Surrogate-model predictions

{"formula": "film of CoB(110) on Au(111)", "xc": "ML-estimated r²SCAN+rVV10", "W_sep [J m⁻²]": 2.62}
{"formula": "Fd-3m NdPt2(111) on Fm-3m BaO(100)", "xc": "ML-estimated r²SCAN+rVV10", "remark": "this method failed a lab check: work of separation", "W_sep [J m⁻²]": 1.31}
{"formula": "film of TiB(001) on LaMg2(100)", "xc": "ML-estimated r²SCAN+rVV10", "W_sep [J m⁻²]": 3.08}
{"formula": "film of PdGa(111) on AuSn(0001)", "xc": "ML-estimated r²SCAN+rVV10", "W_sep [J m⁻²]": 2.44}
{"formula": "film of LaMg(100) on FeNi3(100)", "xc": "ML-estimated r²SCAN+rVV10", "W_sep [J m⁻²]": 3.36}
{"formula": "film of CoSn(10-10) on CsPbCl3(100)", "xc": "ML-estimated r²SCAN+rVV10", "remark": "this method failed a lab check: work of separation", "W_sep [J m⁻²]": 1.02}
{"formula": "film of ZrIr3(111) on HfSe2(0001)", "xc": "ML-estimated r²SCAN+rVV10", "remark": "this method failed a lab check: work of separation", "W_sep [J m⁻²]": 1.36}
{"formula": "film of MnSb(10-10) on Lu2Ti2O7(110)", "xc": "ML-estimated r²SCAN+rVV10", "remark": "this method failed a lab check: work of separation", "W_sep [J m⁻²]": 0.61}
{"formula": "Pm-3m LaCd(100) on I41/amd Sn(110)", "xc": "ML-estimated r²SCAN+rVV10", "W_sep [J m⁻²]": 2.22}
{"formula": "film of Ta(110) on trigonal La2O3(0001)", "xc": "ML-estimated r²SCAN+rVV10", "remark": "this method failed a lab check: work of separation", "W_sep [J m⁻²]": 1.7}
{"formula": "film of WB(001) on ScS(100)", "xc": "ML-estimated r²SCAN+rVV10", "W_sep [J m⁻²]": 2.12}
{"formula": "film of Nb(110) on Cu6Sn5(100)", "xc": "ML-estimated r²SCAN+rVV10", "W_sep [J m⁻²]": 3.04}
{"formula": "Pm-3n Nb3Pt(110) on P-62m Yb3Si5(10-11)", "xc": "ML-estimated r²SCAN+rVV10", "W_sep [J m⁻²]": 3.68}
{"formula": "film of CdGeAs2(100) on PrOCl(001)", "xc": "ML-estimated r²SCAN+rVV10", "W_sep [J m⁻²]": 0.4}
{"formula": "film of LaRu2(100) on La3TaO7(100)", "xc": "ML-estimated r²SCAN+rVV10", "remark": "this method failed a lab check: work of separation", "W_sep [J m⁻²]": 2.34}
{"formula": "P63/mmc Zr(0001) on P-3m1 La2O2Se(0001)", "xc": "ML-estimated r²SCAN+rVV10", "remark": "this method failed a lab check: work of separation", "W_sep [J m⁻²]": 1.73}
{"formula": "film of Sr2Ta2O7(010) on Co3O4(100)", "xc": "ML-estimated r²SCAN+rVV10", "W_sep [J m⁻²]": 1.41}
{"formula": "P213 PdGa(100) on R-3m NaInS2(10-14)", "xc": "ML-estimated r²SCAN+rVV10", "remark": "this method failed a lab check: work of separation", "W_sep [J m⁻²]": 0.72}
{"formula": "film of Pd2Si(10-10) on hexagonal CdSe(10-10)", "xc": "ML-estimated r²SCAN+rVV10", "remark": "this method failed a lab check: work of separation", "W_sep [J m⁻²]": 1.13}
{"formula": "film of CaMg2Sb2(0001) on GaF3(0001)", "xc": "ML-estimated r²SCAN+rVV10", "W_sep [J m⁻²]": 2.04}
{"formula": "film of Gd2BiO2(001) on Dy(10-10)", "xc": "ML-estimated r²SCAN+rVV10", "W_sep [J m⁻²]": 2.46}
{"formula": "film of ThN(100) on InSe(0001) (P6_3/mmc)", "xc": "ML-estimated r²SCAN+rVV10", "remark": "this method failed a lab check: work of separation", "W_sep [J m⁻²]": 1.29}
{"formula": "film of SrSi6N8(010) on cubic HfO2(111)", "xc": "ML-estimated r²SCAN+rVV10", "W_sep [J m⁻²]": 2.45}
{"formula": "film of ScAlN2(100) [wurtzite (11-20)] on Ba2CaWO6(101)", "xc": "ML-estimated r²SCAN+rVV10", "W_sep [J m⁻²]": 1.91}
{"formula": "film of Hf(10-10) on Gd2BiO2(103)", "xc": "ML-estimated r²SCAN+rVV10", "W_sep [J m⁻²]": 2.98}
{"formula": "Co(0001)/NbO(110) (niobium monoxide type) interface", "xc": "ML-estimated r²SCAN+rVV10", "remark": "this method has passed no lab check, and failed one on pairs that react", "W_sep [J m⁻²]": 3.27}
{"formula": "C2/m NbSb2(10-1) on Pnma BaCl2(100)", "xc": "ML-estimated r²SCAN+rVV10", "remark": "this method failed a lab check: work of separation", "W_sep [J m⁻²]": 0.33}
{"formula": "film of ScB2(0001) on hexagonal La(0001)", "xc": "ML-estimated r²SCAN+rVV10", "W_sep [J m⁻²]": 4.18}
{"formula": "film of CoPt(101) on Mo2C(101)", "xc": "ML-estimated r²SCAN+rVV10", "W_sep [J m⁻²]": 3.71}
{"formula": "Pbam Ti9Se2(010) on P21/c ZrO2(11-1)", "xc": "ML-estimated r²SCAN+rVV10", "remark": "this method failed a lab check: work of separation", "W_sep [J m⁻²]": 2.12}
{"formula": "film of NbC(100) on PtSb(10-10)", "xc": "ML-estimated r²SCAN+rVV10", "W_sep [J m⁻²]": 0.99}
{"formula": "film of PdSb2(110) on SrPd2(110)", "xc": "ML-estimated r²SCAN+rVV10", "W_sep [J m⁻²]": 2.25}